Neural-network predictions for known or invented materials (not first-principles results)

Zr2Nb [P-3m1] by ML-r2SCAN meta-GGA -> predicted band gap 0.00 eV
Ca3ScRhO6 [R-3c] by ML-r2SCAN meta-GGA -> static dielectric constant 15.4
Ca2Ti3O8 [P63mc], manganese substitutional on calcium (Mn_Ca) by ML-r2SCAN with HSE06 band edges (remark: further charges may be stable) -> transition level above valence band (+1/0) 2.73 eV
amorphous Ge30Si31Ga6S33 by ML-r2SCAN+D3 (remark: a learned potential made the glass) -> predicted gap without tail states 1.56 eV
TlAgZn2O4 [I-42m] by ML-r2SCAN meta-GGA -> shear modulus 20.2 GPa
Mg2InAsTe2 [P63mc] by ML-HSE06 hybrid DFT -> predicted band gap 1.85 eV
amorphous As31Sb18Ge10Lu41 by ML-r2SCAN+rVV10 (remark: a learned potential made the glass) -> Young's modulus 61 GPa
MgTi14O25 [C2/c] by ML-r2SCAN+U, with HSE06's ε∞ -> static dielectric constant 24.3
Zn2(TeO3)Cl2 [Pccn] by ML-r2SCAN+rVV10 -> mean electron effective mass 4.0 m_e
amorphous GeAsSbSe (atomic ratio Ge:As:Sb:Se = 41:23:12:24) by ML-r2SCAN+rVV10 (remark: a learned potential made the glass) -> formation energy 0.02 eV/atom
Ti2Pd2InBi [I-42d] by ML-r2SCAN meta-GGA -> hole mass 1.43 m_e
Ti6Ru5OsP6 [Amm2], (001) slab by ML-r2SCAN+rVV10 -> work function 4.09 eV